Machine-learning estimates for possibly hypothetical materials.

Q: What does ML-r2SCAN+rVV10 give for the Cu(001)/TiSi-terminated Mn5Si3-type Ti<sub>5</sub>Si<sub>3</sub>(10−11) interface (remark: this method failed a lab check)?
A: The work of separation is 3.23 J/m².

Task: estimate the ML-r2SCAN result for monoclinic Ba<sub>3</sub>Sr<sub>21</sub>Ca<sub>3</sub>Ge<sub>4</sub>Pt<sub>2</sub> (space group C2/m).
Answer: bulk modulus 16.1 GPa

Task: estimate the ML-r2SCAN result for Cs3Zr2Ti4GaO15 (space group R3m).
Answer: hole mass 6.0 m_e

Q: What does ML-r2SCAN+rVV10 give for amorphous BiLaO<sub>x</sub> (Bi:La = 54:46) (remark: a learned potential made the glass)?
A: The formation energy is -2.40 eV/atom.

Q: What does ML-r2SCAN give for trigonal PdVSe<sub>4</sub> (space group P-3m1)?
A: The estimated band gap is 0.00 eV.

Task: estimate the ML-r2SCAN+rVV10 result for Li2La2HfTe6 (space group C2/m).
Answer: estimated band gap 0.99 eV

Q: What does ML-r2SCAN+rVV10 with HSE06 band edges give for a hexagonal ScB<sub>2</sub>(10-11)/trigonal La<sub>2</sub>O<sub>3</sub>(01-11) stack (remark: this method failed a lab check)?
A: The electron barrier is 1.51 eV.

Q: What does ML-r2SCAN give for hexagonal BaIr<sub>4</sub>Ga<sub>6</sub> (space group P-6m2)?
A: The estimated band gap is 0.00 eV.

Q: What does ML-r2SCAN give for the PbRe/a-HfO<sub>2</sub> interface (remark: a learned potential made the glass)?
A: The unrelaxed work of separation is 0.23 J/m².

Task: estimate the ML-r2SCAN+D4 result for orthorhombic Cs<sub>2</sub>PdIrO<sub>4</sub> (001) (space group Amm2).
Answer: ionization energy 2.21 eV

Task: estimate the ML-r2SCAN result for an amorphous SiO<sub>2</sub>/HfO<sub>2</sub> stack with an oxide layer whose cations are 75% vanadium and 25% uranium (remark: a learned potential made the glass; this method failed a lab check; the HfO2 is largely crystalline).
Answer: threshold shift -0.241 V

Task: estimate the ML-r2SCAN+rVV10 result for orthorhombic RuB<sub>2</sub>(001) deposited on tetragonal HfO<sub>2</sub>(001) (remark: this method failed a lab check).
Answer: work of separation 1.67 J/m²

Task: estimate the ML-r2SCAN result for the (103) surface of CaIr2Ge2 (space group I4/mmm).
Answer: surface energy 1.30 J/m2

Task: estimate the ML-r2SCAN result for hexagonal Y<sub>7</sub>Mg<sub>7</sub>SnBi (space group P6<sub>3</sub>/mmc).
Answer: shear modulus 30.4 GPa

Q: What does ML-HSE06 give for O vacancy in Ca3Mg2Bi10O20 (space group P21/c) (remark: further charges may be stable)?
A: The transition level above valence band (+1/0) is 2.26 eV.

Q: What does ML-r2SCAN+rVV10 give for the Fe(110)/In<sub>2</sub>O<sub>3</sub>(11−20) (corundum type) interface (remark: this method failed a lab check)?
A: The work of separation is 2.58 J/m².